# Approximate values from a learned model for known or invented materials

We ran ML-r2SCAN+rVV10 with HSE06 band edges on a BaSi2O5(100)/NaYS2(0001) junction and found that its VBM of BaSi2O5 relative to NaYS2 is -2.03 eV.
When a PbS(100)/HgI2(001) junction is calculated with ML-r2SCAN+rVV10 with HSE06 band edges, the VBM of PbS relative to HgI2 is 1.80 eV.